## TiMoCuIr (space group R32)
ML-HSE06 hybrid DFT results
estimated band gap: 0.00 eV

## ordered Mg$_{0.25}$Cd$_{0.25}$Zn$_{0.5}$Te (space group I$\bar{4}$)
ML-HSE06 hybrid DFT results
estimated band gap: 2.26 eV

## Ba$_3$Mn$_2$PtO$_9$ (space group P2$_1$/m)
ML-HSE06 hybrid DFT results
estimated band gap: 3.32 eV

## RbPSe2 (space group P-1)
ML-G0W0 with spin-orbit coupling results
estimated band gap: 3.12 eV

## Ca$_{12}$MgPd$_5$ (space group Immm)
ML-HSE06 hybrid DFT results
estimated band gap: 0.00 eV

## ordered Sn$_{0.9375}$Si$_{0.0625}$S$_2$ (space group R$\bar{3}$m)
ML-DD-r2SCANH with spin-orbit coupling results
estimated band gap: 2.09 eV

## C$_{10}$H$_8$CuCl$_2$O$_6$SeV (space group P$\bar{1}$)
ML-HSE06 hybrid DFT results
estimated band gap: 2.51 eV

## Mg$_3$Al$_4$C$_4$S (space group P6$_3$/mmc)
ML-DD-r2SCANH with spin-orbit coupling results
estimated band gap: 2.49 eV

## LiIO3 (space group R3m)
ML-HSE06 hybrid DFT results
estimated band gap: 4.79 eV

## KSb (space group P21/c)
ML-G0W0 with spin-orbit coupling results
estimated band gap: 1.48 eV

## Pb$_2$BiAlS$_5$ (space group P3$_2$21)
ML-HSE06 hybrid DFT results
estimated band gap: 2.22 eV

## Tl$_2$PbSe$_2$O$_8$ (space group R$\bar{3}$m)
ML-HSE06 hybrid DFT results
estimated band gap: 4.76 eV

## CePdGe (space group Pnma)
ML-HSE06 hybrid DFT results
estimated band gap: 0.00 eV

## Ag$_{16}$CdBe$_7$AlSi$_7$Te$_{32}$ (space group P$\bar{4}$2m)
ML-HSEsol results
estimated band gap: 0.00 eV

## PtSi$_{23}$O$_{48}$ (space group C2)
ML-HSE06 hybrid DFT results
estimated band gap: 2.84 eV

## Ca5Ti2N6 (space group C2/c)
ML-HSE06 hybrid DFT results
estimated band gap: 3.03 eV

## Ba2Cu2US5 (space group C2/m, no. 12)
ML-HSE06 hybrid DFT results
estimated band gap: 1.76 eV

## GdNb$_3$O$_9$ (space group P$\bar{6}$c2)
ML-GW (G0W0 from HSE06) results
estimated band gap: 5.71 eV

## Cs3Nd3Al4CoO13 (space group P4mm)
ML-HSE06 hybrid DFT results
remark: 4f levels left out
estimated band gap: 3.49 eV

## Cu$_5$V(PO$_4$)$_6$ (space group P$\bar{6}$m2)
ML-HSE06 hybrid DFT results
estimated band gap: 0.31 eV

## Li$_2$NiInF$_7$ (space group Imma)
ML-HSE06 hybrid DFT results
estimated band gap: 5.39 eV

## Cu$_6$TaVSe$_8$ (space group P$\bar{4}$m2)
ML-HSE06 hybrid DFT results
estimated band gap: 1.86 eV

## Na$_3$SbS$_3$ (space group P2$_1$3)
ML-HSE06 hybrid DFT results
estimated band gap: 3.35 eV

## RbMgAlP$_2$ (space group P2/m)
ML-HSE06 hybrid DFT results
estimated band gap: 2.15 eV

## LiYMgBN$_3$ (space group P3m1)
ML-HSE06 hybrid DFT results
estimated band gap: 3.27 eV

## La8GaCo4Pd3O24 (space group P21/c)
ML-HSE06 hybrid DFT results
estimated band gap: 1.15 eV

## Ba$_3$TcN$_3$ (space group P6$_3$/m)
ML-HSE06 hybrid DFT results
estimated band gap: 0.00 eV

## Ta$_2$Ti$_4$Si$_3$O$_{19}$ (space group P$\bar{1}$)
ML-HSE06 hybrid DFT results
estimated band gap: 4.09 eV

## CaAg$_2$SiSe$_4$ (space group I222)
ML-DD-r2SCANH with spin-orbit coupling results
estimated band gap: 1.16 eV

## Ca$_2$AgHgCdV$_3$O$_{12}$ (space group Ibca)
ML-HSE06 hybrid DFT results
estimated band gap: 3.29 eV

## Hf$_5$Ti$_3$Te$_5$Ir$_2$ (space group Pmm2)
ML-HSE06 hybrid DFT results
estimated band gap: 0.00 eV

## Ni$_7$Mg$_3$ (space group Pmm2)
ML-HSE06 hybrid DFT results
estimated band gap: 0.00 eV